The numbers that follow are not calculations or measurements: all are machine-learned estimates of what the specified method would give. Some random noise has been added.

The estimated HSE06 functional places the stepwise interstitial binding energy for a single Fe interstitial bound to a vacancy with two In on neighbouring lattice sites in germanium (remark: all defects neutral) at 1.9 eV.
For the pairing energy (isolated neutral defects minus neutral pair, positive if bound) for Au at an interstitial site as a nearest neighbour of a single Sn atom replacing Si in SiGe, the estimated HSE06 value is 0.4 eV.
Based on estimated HSE06, the vacancy-dopant cluster binding energy (amount by which the neutral cluster lies below all its isolated neutral parts) for a vacancy with two Mg and two Bi on neighbouring lattice sites in Si (Fd-3m) is estimated at 7.5 eV.
We consider one vanadium atom in place of a host Ge atom paired with the B_Ge substitutional defect at nearest-neighbour distance in SiGe, ordered as zinc blende (the real alloy is random), for which the estimated HSE06 pair stabilization energy (energy saved by combining two neutral defects into a neutral complex) is about 1.4 eV.
The value we adopt for the estimated HSE06 cluster binding energy (isolated neutral vacancy and dopants minus the neutral cluster) of a dopant-vacancy complex of composition Ga2BiV in Ge (Fd-3m) is about 3.0 eV.
With exchange and correlation described by estimated HSE06, the defect-pair binding energy (all species neutral, positive for attraction) for Si with the Ni interstitial sitting right next to a single Hf interstitial is about 1.4 eV.
